Estimated by a model fitted to DFT

With estimated hybrid DFT (HSE06), we obtain for an interstitial Li atom complexed with vanadium substituting for Si in 4H-carborundum an E_bind (isolated defects minus complex) for Fermi level at the valence band maximum of 0.08 eV.